Estimated by a model fitted to DFT

When hexagonal Mg(0001) grown on ReO3-type ScF₃(100) is calculated with ML-r²SCAN+rVV10 (remark: this method failed a lab check: work of separation), the work of separation is 0.55 J/m².

When trigonal SiTe₂(101̄0) grown on hexagonal Co(0001) is calculated with ML-r²SCAN+rVV10, the work of separation is 2.08 J/m².

When body-centered cubic Nb(100) grown on orthorhombic Zr₂Se(100) is calculated with ML-r²SCAN+rVV10, the work of separation is 2.66 J/m².

We ran ML-r²SCAN+rVV10 on CuZn(110) deposited on YAlO₃(100) (orthorhombic perovskite type) (remark: this method failed a lab check: a work of adhesion's change between two substrates) and found that its work of separation is 1.11 J/m².

We ran ML-r²SCAN+rVV10 on P63/mmc AuSn(10-10) on P63/mmc Ru(10-10) and found that its work of separation is 3.06 J/m².

When tetragonal Ir₃Si(101) grown on tetragonal Ti₂N(210) is calculated with ML-r²SCAN+rVV10, the work of separation is 5.16 J/m².

We ran ML-r²SCAN+rVV10 on hexagonal PrBr₃(101̄1) grown on tetragonal LaOCl(001) and found that its work of separation is 0.35 J/m².

When hexagonal Pr(0001) grown on cubic Fe(110) is calculated with ML-r²SCAN+rVV10, the work of separation is 3.17 J/m².

When tetragonal Ta₃B₂(110) grown on hexagonal YCu₅(0001) is calculated with ML-r²SCAN+rVV10, the work of separation is 3.96 J/m².

When cubic ThN(100) grown on rhombohedral InF₃(101̄4) is calculated with ML-r²SCAN+rVV10 (remark: this method failed a lab check: work of separation), the work of separation is 4.02 J/m².

We ran ML-r²SCAN+rVV10 on Cu(111) deposited on GaN(101̄0) (wurtzite type) (remark: this method failed its lab check) and found that its work of separation is 1.95 J/m².

We ran ML-r²SCAN+rVV10 on cubic Ge(100) grown on tetragonal Ga₂AsP(001) [zincblende (100)] and found that its work of separation is 1.27 J/m².